According to ML-r2SCAN+rVV10 with HSE06 band edges, the trigonal SrGeTeO6(11-22)/tetragonal ZrO2(001) interface has a valence offset (film less substrate) of -0.41 eV. According to ML-r2SCAN+rVV10, a Pd(111)/Ta-terminated TaN(10−11) (tungsten carbide type) stack (remark: this method failed a lab check) has a work of separation of 4.99 J/m². According to ML-r2SCAN+rVV10, an Os(0001)/Ca-terminated orthorhombic perovskite-type CaSnO3(010) stack (remark: this method failed a lab check) has a work of separation of 1.13 J/m². According to ML-DD-RSH-CAM, interstitial O in BaLa4O7 (space group C2/c) (remark: further charges may be stable) has a transition level above valence band (0/-1) of 2.76 eV. At the ML-r2SCAN+rVV10 with HSE06 band edges level, Pm-3n Nb3Te(111) on P21/c Ba3P14(010) (remark: this method failed a lab check) shows an electron barrier of 1.13 eV. According to ML-r2SCAN meta-GGA, BaCaPtO3 (space group C2/m) has a mean electron effective mass of 0.44 m_e. At the ML-r2SCAN meta-GGA level, Be-doped Mo at 400 K shows a free energy of segregation to grain boundaries of -1.35 eV. According to ML-r2SCAN meta-GGA, the (001) surface of LuMgAlO4 (space group Pnma) has an ionization energy of 6.24 eV. At the ML-r2SCAN+rVV10 level, the cubic Cu(111)/cubic Bi12GeO20(100) interface (remark: this method failed a lab check) shows a work of separation of 0.94 J/m². At the ML-r2SCAN+rVV10 level, tetragonal ThRb2Br2Cl4 (space group I4/mmm) shows a hole mass of 2.10 m_e. At the ML-r2SCAN meta-GGA level, Ca3Zn4Se7 (space group P63) (temperature: 300) shows a mean lattice thermal conductivity with one isotope of each element at 300 K by the Boltzmann equation in r2SCAN of 0.98 W/(m K). According to ML-r2SCAN meta-GGA, monoclinic Mo6HfCs8O24 (space group C2/m) has a hole mass of 27.1 m_e.